ML estimates:

compound; symmetry; method; remark; result
K3CuTa4O12; C2/c; ML-r2SCAN; -; shear modulus μ 80 GPa
lanthanum yttrium gallium oxide (LaY2GaO6); #9; ML-r²SCANh; -; predicted electronic band gap 5.3 eV
Rh-Pd-In compound Rh4PdIn5; #123; ML-r2SCAN; -; bulk modulus 163 GPa
magnesium cadmium telluride (MgCd3Te4); #38; ML-r2SCAN; -; bulk modulus 39 GPa
Pm-3m VRh3(100) on F-43m ScPdSb(100); -; ML-r²SCAN+rVV10; this method failed a lab check; W_sep 3.0 J m-2
Ag3S4Se2Th3; #42; ML-r2SCAN; -; plasma frequency ωp 2.2 eV
Sb2S3; P21/c; ML-r²SCAN+rVV10; -; predicted electronic band gap 1.8 eV
HfNi11P; C2/m; ML-r2SCAN; -; predicted electronic band gap 0.0 eV